Learned estimates of DFT results for known or invented materials (not first-principles results)

crystal; space group; system; method; remark; result
Ca6SiO8; Fm-3m; -; ML-r2SCANh; -; formation enthalpy -3.2 eV atom⁻¹
IrSn contact to Ga2AsSb(001); -; -; ML-r2SCAN with HSE06 band edges; this method failed a lab check; n-SBH 0.2 eV
Ag7Sn4BRu; Fddd; -; ML-r2SCAN+rVV10; -; bulk modulus K 96 GPa
AlCsS3; P2_1/c; at a temperature of 300 K; ML-r2SCAN+rVV10; -; lattice thermal conductivity without isotope scattering 0.7 W/m·K
Bi4Li2K10Te7Se3; Pnma; -; ML-r2SCAN meta-GGA; -; ε∞ (r2SCAN) 6.1
Sr2GeSe4; Ama2; Si_Ge; ML-HSE06 hybrid DFT; further charges may be stable; charge-state transition level (0/−) referenced to the VBM 2.8 eV
amorphous Bi45P28Pb27 oxide; -; -; ML-r2SCAN meta-GGA; a learned potential made the glass; static relative permittivity 19
Co2Ni5Rh; Pbam; (110) surface; ML-r2SCAN meta-GGA; -; work function φ 4.6 eV
Pb2Pd4La; I4/mmm; neutral V_Pd, at the Pd-rich extreme; ML-r2SCAN meta-GGA; -; formation energy 0.6 eV
Ag2CrMn4F15; Cc; -; ML-r2SCAN+U; -; effective mass (holes) 9 m_0
CoSi2(110)–1L PtSe2 interface; -; -; ML-r2SCAN+rVV10; -; unrelaxed work of adhesion 1.0 J m-2
ZrW2 contact to Si(100), with interfacial Pt; -; -; ML-r2SCAN with HSE06 band edges; this method failed a lab check; n-SBH 0.4 eV
Bi8Te8SeS3; P-3m1; -; ML-r2SCAN meta-GGA; -; shear modulus G 15 GPa
Cs3HgI5; Pbca; -; ML-r2SCAN meta-GGA; -; clamped-ion dielectric permittivity ε(∞) 3.4
VTe2–1L BiOI interface; -; -; ML-r2SCAN+rVV10; -; unrelaxed work of adhesion 0.2 J m-2
Na2SnHg11Te2Pd6; Cmcm; -; ML-r2SCAN meta-GGA; -; resistivity ρ at 300 K 59 μΩ cm